Surrogate-model predictions for known or invented materials (not first-principles results):

Compound & Symmetry & System & Method & Remark & Result \\
\hline
BeAl$_2$Co$_3$Si$_{12}$Pd$_6$ & R3m & - & ML-r²SCAN, quasi-harmonic to first order & - & mean linear thermal expansion at 300 K by r2SCAN 9 10⁻⁶/K \\
Sr$_3$Al$_3$SbSi$_2$O$_{14}$ & P321 & - & ML-DFT-HSE06 & - & electronic permittivity 2.9 \\
bilayer MgPTe3 & - & - & ML-r²SCAN+rVV10 & this method failed a lab check & work of separation 0.25 J/m² \\
amorphous AsSe (atomic ratio As:Se = 33:67) & - & - & ML-r²SCAN+rVV10 & a learned potential made the glass & Young's modulus 14 GPa \\
MgSeF$_6$ & P2$_1$/c & evaluated at temperature T = 300 K & ML-DFT-r2SCAN & - & isotopically pure lattice thermal conductivity 3.0 W/(m K) \\
RbAgPt3S4 & P6/mmm & neutral Ag vacancy, Ag-rich & ML-r²SCAN+rVV10 & - & formation energy 0.6 eV \\
InPTe$_3$ & P2$_1$/m & (11$\bar{1}$) surface & ML-r²SCAN+rVV10 & - & surface energy 0.2 J/m2 \\
InTaO$_4$ & P2/c & $\mathrm{Ta_{In}}$, growth conditions most conducive to defect formation & ML-r²SCAN with HSE06 band edges & further charges may be stable & formation energy with Fermi level in mid gap -1.8 eV \\
amorphous Hf–Ba–O (27.5 at.% Hf, 8.7 at.% Ba and 63.8 at.% O) & - & - & ML-r²SCAN+rVV10 & a learned potential made the glass & Young's modulus 101 GPa \\
amorphous GeTeSe (atomic ratio Ge:Te:Se = 51:35:14) & - & - & ML-r²SCAN with HSE06's shift & a learned potential made the glass; this method failed a lab check & estimated Tauc gap 0.4 eV \\
Fm-3m MgO(100) on I4/mmm Mn3Ga(001) & - & - & ML-r²SCAN+rVV10 & this method failed a lab check & work of separation 1.1 J/m² \\
Au(001) on AlPO4(10−12) (berlinite structure) & - & - & ML-r²SCAN+rVV10 with HSE06 band edges & - & electron barrier 3.3 eV \\
Cs$_2$KMoCl$_6$ & Fm$\bar{3}$m & - & ML-DFT-HSE06 & - & estimated band gap 3.7 eV \\
Mn2Se3S & P-6m2 & - & ML-r²SCAN+rVV10 & - & estimated band gap 0.0 eV \\
LaSc$_2$Ga$_4$Au$_2$N$_9$ & Cc & - & ML-DFT-r2SCAN & - & electronic permittivity by r2SCAN 7.4 \\
Cs$_2$RbSeF & Imma & (001) surface & ML-DFT-r2SCAN & - & ionization energy 2.6 eV \\